Machine-learning estimates, not calculations

Within ML-HSE06, the nearest-neighbour pair of substitutional W on the Al site and P substituting for Al in alpha-Al2O3 [R-3c] (remark: shallow levels aren't counted) is found to have a thermodynamic charge transition level (0/-1) from the valence band of 5.69 eV.

Within ML-predicted HSE06, Se at a site normally held by O next to the Se_O substitutional defect in monoclinic Ga2O3 (remark: shallow levels aren't counted) is found to have a transition level above valence band (+2/0) of 1.81 eV.

Ba on Hf's site next to Re on Hf's site in monoclinic HfO2 was studied in estimated HSE06 (remark: shallow levels aren't counted), where its location of ε(+3/+2) above the valence band edge equals 0.63 eV.

Within surrogate HSE06, one Na atom in place of a host Al atom in the first coordination shell of Ca occupying one Al site in wurtzite AlN [P63mc] (remark: shallow levels aren't counted) is found to have a +1/0 level relative to the VBM of 0.55 eV.

A complex of interstitial H and the Cl-on-P substitution at nearest-neighbour separation in cubic InP [F-43m] was studied in ML-predicted HSE06 (remark: shallow levels aren't counted), where its transition level above valence band (+3/+1) equals 0.36 eV.

Interstitial Ni beside Te on the Ge site in alpha-Ge was studied in ML-estimated HSE06 (remark: shallow levels aren't counted), where its transition level above valence band (+2/+1) equals 0.68 eV.

Within ML-predicted HSE06, N at an interstitial site paired with the La_Si substitutional defect at nearest-neighbour distance in orthorhombic Si2N2O (remark: shallow levels aren't counted) is found to have a +2/+1 charge-state transition energy above the VBM of 0.42 eV.

Within ML-predicted HSE06, the Be interstitial next to the I-on-O substitution in rock-salt MgO (remark: shallow levels aren't counted) is found to have a +3/+1 ionization level above the VBM of 4.77 eV.

Within ML-predicted HSE06, interstitial C paired with the C_Si substitutional defect at nearest-neighbour distance in SiGe, ordered as zinc blende (the real alloy is random) (remark: shallow levels aren't counted) is found to have a ε(+1/0) − E_V of 0.05 eV.

The nearest-neighbour configuration of Cu at a site normally held by Ti and Li on the Sr sublattice in tetragonal SrTiO3 was studied in estimated HSE06 (remark: shallow levels aren't counted), where its ε(+1/0) referenced to the valence band edge equals 0.35 eV.

Nitrogen in place of one oxygen atom beside barium in place of one zirconium atom in baddeleyite (ZrO2) was studied in ML-HSE06 (remark: shallow levels aren't counted), where its transition level above valence band (+5/+3) equals 0.63 eV.

The 1NN complex of Al substituting for In with substitutional Ba on the Ga site in In0.5Ga0.5As, with In and Ga in alternate (001) planes (the real alloy is mostly random) was studied in estimated HSE06 (remark: shallow levels aren't counted), where its +1/0 level relative to the VBM equals 0.22 eV.

Within surrogate HSE06, arsenic in place of one oxygen atom paired with interstitial zinc in wurtzite ZnO [P63mc] (remark: shallow levels aren't counted) is found to have a transition level above valence band (+3/+2) of 0.02 eV.

A Ga atom at an interstitial site paired with an extra, interstitial Li atom in wurtzite GaN was studied in ML-estimated HSE06 (remark: shallow levels aren't counted), where its +4/+2 charge-state transition energy above the VBM equals 1.54 eV.

The Co interstitial adjacent to a single Li interstitial in rutile (TiO2) was studied in ML-estimated HSE06 (remark: shallow levels aren't counted), where its +4/+3 ionization level above the VBM equals 1 eV.

Within surrogate HSE06, the first-neighbour pair formed by Sc substituting for Si and Cl occupying one C site in 4H-SiC (remark: shallow levels aren't counted) is found to have a ε(+2/+1) above the valence band maximum of 2.3 eV.

Within ML-estimated HSE06, C at a site normally held by La adjacent to a single Al atom replacing La in hexagonal La2O3 (remark: shallow levels aren't counted) is found to have a transition level above valence band (-5/-6) of 5.15 eV.

Within ML-estimated HSE06, a Co_i interstitial next to an extra, interstitial copper atom in silicon (remark: shallow levels aren't counted) is found to have a ε(+1/0) − E_V of 0.74 eV.

A complex of fluorine replacing an oxygen atom and substitutional iron on the indium sublattice in bixbyite In2O3 was studied in estimated HSE06 (remark: shallow levels aren't counted), where its position of the +1/0 level above the VBM equals 1.87 eV.

The first-neighbour pair formed by Ca at a site normally held by Mo and interstitial H in bulk 2H-MoS2 was studied in surrogate HSE06 (remark: shallow levels aren't counted), where its thermodynamic charge transition level (0/-1) from the valence band equals 0.22 eV.

Within ML-HSE06, Cl on the O sublattice and an extra N atom between lattice sites on neighbouring sites in fluorite CeO2 (remark: shallow levels aren't counted) is found to have a +6/+4 charge-state transition energy above the VBM of 0.8 eV.

The Al_Sn-Ba_Sn pair in α-SnO was studied in surrogate HSE06 (remark: shallow levels aren't counted), where its +1/-1 ionization level above the VBM equals 0.32 eV.

A Mo_Ge substitution paired with a vacancy on the O site in rutile GeO2 was studied in surrogate HSE06 (remark: shallow levels aren't counted), where its +4/+2 level relative to the VBM equals 1.3 eV.

Within ML-HSE06, the 1NN complex of one Sr atom in place of a host Si atom with one Be atom in place of a host Si atom in α-quartz SiO2 (remark: shallow levels aren't counted) is found to have a position of the +1/0 level above the VBM of 1.2 eV.

Within ML-predicted HSE06, Cd on Hf's site next to Sb on Si's site in hafnon, HfSiO4 (remark: shallow levels aren't counted) is found to have a ε(+1/0) referenced to the valence band edge of 0.55 eV.

Within ML-HSE06, Ge on Hf's site next to La on Zr's site in Hf0.5Zr0.5O2 in hafnia's polar orthorhombic form, with Hf and Zr in alternate (001) planes (remark: shallow levels aren't counted) is found to have a transition level above valence band (+1/0) of 0.64 eV.

Within surrogate HSE06, Ag on Cd's site next to K on Cd's site in zinc-blende CdTe [F-43m] (remark: shallow levels aren't counted) is found to have a transition level for -1/-2 relative to the VBM of 0.51 eV.

Within surrogate HSE06, B on the C site paired with Se in place of one C atom in C [Fd-3m] (remark: shallow levels aren't counted) is found to have a transition level above valence band (0/-1) of 4.64 eV.

Within ML-predicted HSE06, a nearest-neighbor pair of an O_i interstitial and substitutional Hf on the Ca sublattice in CaF2 [Fm-3m] (remark: shallow levels aren't counted) is found to have a position of the -1/-2 level above the VBM of 8.92 eV.

Sc on Y's site next to Te on O's site in cubic Y2O3 [Ia-3] was studied in ML-HSE06 (remark: shallow levels aren't counted), where its -1/-2 charge-state transition energy above the VBM equals 5.51 eV.

Zn on Be's site next to interstitial C in wurtzite BeO [P63mc] was studied in estimated HSE06 (remark: shallow levels aren't counted), where its transition level for -2/-4 relative to the VBM equals 9.17 eV.

Within ML-predicted HSE06, a complex of the Sb-on-Si substitution and a single Ge atom replacing Si at nearest-neighbour separation in beta-Si3N4 [P63/m] (remark: shallow levels aren't counted) is found to have an energy of the +1/-1 transition above the valence band top of 3.49 eV.